# Properties predicted by machine learning for materials that may not exist (not calculations)

When orthorhombic Ca$_{3}$SnCl$_{2}$ in Cmcm (300 K) is calculated with ML-r2SCAN meta-GGA, the specific-heat-weighted anharmonic phonon linewidth in percent of frequency is 3.55.

When monoclinic NiCuN$_{4}$ in P2$_{1}$/c is calculated with ML-r2SCAN meta-GGA (remark: probably metallic, and in good metals electrons carry most of the heat), the minimum lattice thermal conductivity is 1.73 W/m-K.

We ran ML-r2SCAN meta-GGA on rhombohedral BaLaRu$_{2}$O$_{8}$ in R-3 and found that its universal anisotropic index is 1.89.

We ran ML-r²SCAN+rVV10 on orthorhombic Ba$_{3}$Se$_{2}$S in Immm and found that its valence band DOS mass is 1.75 m_0.

When rhombohedral Tl$_{6}$WO$_{6}$ in R-3 is calculated with ML-r2SCAN meta-GGA, the mean phonon frequency is 202 cm⁻¹.

We ran ML-r²SCAN+rVV10 on hexagonal Si$_{2}$TaS$_{2}$ in P6$_{3}$/mmc and found that its CIELAB lightness is 68.3.

We ran ML-r²SCAN+U+rVV10 on Rb2WOBr5 in I4mm and found that its predicted E$_{g}$ (direct) is 1.92 eV.

When orthorhombic Hf$_{6}$TcFe$_{5}$ in Immm is calculated with ML-r2SCAN meta-GGA, the hyperbolic bandwidth is 0.000 eV.

We ran ML-r²SCAN + SOC on triclinic Na$_{2}$Ga$_{2}$O(PO$_{4}$)$_{2}$ in P1 and found that its conduction-band spin splitting is 0.0 meV.

We ran ML-r2SCAN meta-GGA on orthorhombic Mo$_{3}$Si$_{4}$Mg$_{2}$ in Cmcm and found that its maximum local magnetic moment is 0.268 Bohr magnetons.

We ran ML-r²SCAN+rVV10 on IrW7Se16 in Amm2 and found that its Fermi-level density of states g(E$_{F}$) in the presence of SOC is 0.155 per eV per atom.

We ran ML-r²SCAN+rVV10 on hexagonal Ba$_{3}$ScTe$_{4}$ in P6$_{3}$/mmc and found that its bulk modulus is 36 GPa.

We ran ML-r2SCAN meta-GGA on tetragonal Pd$_{4}$PtIn$_{5}$ in P4/mmm and found that its imaginary part of the dielectric constant due to interband transitions at 2 eV is 6.44.

We ran ML-r²SCAN+U shifted to the HSE06 gap on RuVP2O7 in P21/c and found that its photon energy at which the direct absorption coefficient reaches 1 μm⁻¹ is 2.47 eV.

When orthorhombic Ag$_{4}$(AsO$_{4}$)(OH) in Pnma is calculated with ML-HSE06 hybrid DFT, the predicted E$_{g}$ (direct) is 1.60 eV.

When triclinic Ba$_{2}$Ca$_{3}$H$_{5}$O$_{5}$F$_{5}$ in P-1 is calculated with ML-r2SCAN meta-GGA, the largest ω$_{LO}$ among the polar modes is 3768 cm⁻¹.

We ran ML-r²SCAN shifted to the HSE06 gap on monoclinic LiIn$_{2}$F$_{5}$ in C2/c and found that its refractive index in the long-wavelength limit is 1.75.

When hexagonal Sr$_{3}$Ni$_{2}$O$_{3}$S$_{4}$ in P6$_{3}$ (300 K) is calculated with ML-r2SCAN meta-GGA, the c-axis lattice thermal conductivity is 1.85 W/m-K.

We ran ML-r²SCAN + SOC on SrLaCuTeSe2 in P31 and found that its VB spin splitting is 0.30 meV.

We ran ML-HSE06 + SOC on InP/Hg0.3125Cd0.6875Se on InAs(001) and found that its predicted band gap of InP is 1.01 eV.

We ran ML-r2SCAN meta-GGA on Cs2GeBr5F in I4mm and found that its maximum thickness-shear-mode (TSM) coupling coefficient k² is 1.4 %.

When HoNi2O5 in Cmcm is calculated with ML-r²SCAN+U (remark: 4f moments left out), the energy of the lowest non-ferromagnetic order relative to the ferromagnetic state is 0 meV per magnetic atom.

We ran ML-r²SCAN + SOC on La2CaH8 in Immm and found that its VB spin splitting is 0.00 meV.

When monoclinic Li$_{2}$Mg$_{3}$F$_{8}$ in C2/m is calculated with ML-r2SCAN meta-GGA, the vibrational zero-point energy is 61.4 meV per atom.